formula  space group  case  method  remark  result
LiBaLaMoO₆(101̄1) surface  No. 146  -  ML-r2SCAN+rVV10  -  surface energy 0.94 J/m²
Rh2TiAl  Fm-3m  (100) surface  ML-DFT-r2SCAN  -  work function 4.01 eV
LiGd(CO₃)₂  No. 15  at 300 K  ML-DFT-r2SCAN  -  isotopically pure lattice thermal conductivity 2.59 W/(m K)
Ba3Pd2Cu9  Immm  -  ML-DFT-r2SCAN  -  estimated band gap 0.00 eV
InGa₂S₃  No. 58  -  ML-DFT-r2SCAN  -  electronic permittivity by r2SCAN 6.89
K₅Pb₂₄  No. 217  -  ML-DFT-r2SCAN  -  estimated band gap 0.00 eV
CrTa₂Se₄  No. 12  -  ML-DFT-r2SCAN  -  estimated band gap 0.00 eV
amorphous Ga₀.₀₇Ge₀.₁₇Si₀.₂₄Se₀.₅₂  -  -  an ML model of a learned potential  -  density 3.82 g/cm³
TiTaP  No. 129  -  ML-DFT-PBEsol  -  estimated band gap 0.00 eV
LiGdH2O  Pnma  -  ML-DFT-r2SCAN  -  bulk modulus 74 GPa
Co₄GeRh₄  No. 2  -  ML-DFT-r2SCAN  -  plasma frequency 3.79 eV
In₀.₅Al₀.₁₈₇₅Ga₀.₃₁₂₅P/Hg₀.₅Zn₀.₃₇₅Mg₀.₁₂₅S on GaAs(001)  -  -  ML-HSE06 with spin–orbit coupling  this method failed a lab check  electron barrier from the first layer into the second -1.01 eV
Ti3V3Ga2  Pmm2  (100) surface  ML-DFT-r2SCAN  -  work function 4.02 eV
SrNi2V2O8  R-3  (0001) surface, from the bulk band edges  ML-r2SCAN+U  -  ionization energy 5.75 eV
YCoO3  R-3c  (10-10) surface, from the bulk band edges  ML-DFT-r2SCAN  -  ionization energy 5.29 eV
amorphous Nb₀.₂B₀.₀₉Te₀.₆₅Se₀.₀₆  -  -  ML-r2SCAN with HSE06's shift  a learned potential made the glass; this method failed a lab check  estimated Tauc gap 1.00 eV
cubic K₂O(110)/rhombohedral RbHoSe₂(101̄4) heterojunction  -  -  ML-r2SCAN+rVV10 with HSE06 band edges  4f levels left out  valence offset (film less substrate) -0.67 eV
InₓGa₁₋ₓAs (x = 0.5)/In₀.₃₇₅Al₀.₆₂₅As₀.₅P₀.₅ on InP(001)  -  -  ML-HSE06 with spin–orbit coupling  this method failed a lab check  electron barrier from the first layer into the second 0.68 eV
KHgSb  No. 2  -  ML-r2SCAN+rVV10  -  estimated band gap 0.08 eV
monoclinic BiScO₃(010)/cubic TiNiSn(110) heterojunction  -  -  ML-r2SCAN+rVV10 with HSE06 band edges  -  valence offset (film less substrate) -2.52 eV
Ca₄MnO₅  No. 87  -  ML-DFT-HSE06  -  estimated band gap 4.43 eV
1L-MoS₂ in contact with Fe(100)  -  -  ML-r2SCAN+rVV10 with HSE06 band edges  this method failed a lab check  electron barrier 0.55 eV
TlLaCu₂F₈  No. 97  -  ML-DFT-r2SCAN  -  hole mass 8.5 m_e
rhombohedral Ba₃As₂O₈(0001) on tetragonal La₂O₂Te(101), lattice match 3  -  -  ML-r2SCAN+rVV10  this method failed a lab check  work of separation 0.96 J/m²